At the ML-r²SCAN+U level, the (010) surface of BaBi(AsO4)F2 (space group P21/c) (from the bulk band edges) shows an electron affinity χ of 2.68 eV.
According to ML-DFT (r2SCAN), TiBaAs$_{2}$ (space group P4/nmm, no. 129) has an absorption cross section per unit volume of a small sphere in water from 400 to 700 nm of 12.0 μm²/μm³.
According to ML-r²SCAN+rVV10, PdTe (space group P2$_{1}$/c, no. 14) has an elastic stiffness constant C$_{66}$ of 24.0 GPa.
At the ML-DFT (r2SCAN) level, Os$_{4}$ZnBa$_{2}$O$_{13}$ (space group I4/m, no. 87) shows a hole density-of-states effective mass of 6.4 m_e.
According to ML-r²SCAN+U, Fe$_{2}$Tl$_{3}$O$_{5}$ (space group Cc, no. 9) has a min(E$_{non}$-FM) − E$_{FM}$ of -220 meV per magnetic atom.
According to ML-r²SCAN+rVV10, SrGe$_{3}$ (space group C2/m, no. 12) has a smallest eigenvalue of the unscreened plasma frequency tensor of 1.65 eV.
At the ML-hybrid DFT (HSE06) level, Mg2ZrO4 (space group Imma) shows a density of 4.12 g/cm³.
At the ML-DFT (r2SCAN) level, InMgAgPt (space group P4mm, no. 99) shows a density of states at the Fermi level of 0.291 per eV per atom.
According to ML-DFT (r2SCAN), Al$_{2}$MnSeS$_{3}$ (space group P1, no. 1) (at 300 K) has a cutoff frequency for 90% of the phonon heat transport of 92 cm⁻¹.
According to ML-DFT (r2SCAN), Pd$_{9}$Ir$_{2}$Cu$_{2}$Co$_{2}$Sc$_{5}$ (space group Pmm2, no. 25) has a width of the magnon spectrum of 174 meV.
At the ML-DFT (r2SCAN) level, YAgGa5 (space group P4/mmm) shows an incompressibility K of 73 GPa.
At the ML-hybrid DFT (HSE06) level, W$_{5}$F$_{12}$ (space group P2$_{1}$/c, no. 14) shows an estimated minimum direct band gap of 2.62 eV.